Neural-network predictions for known or invented materials (not calculations)

orthorhombic Mg$_2$Pd$_2$Ag in #71 / ML-r²SCAN / T$_D$: 270 K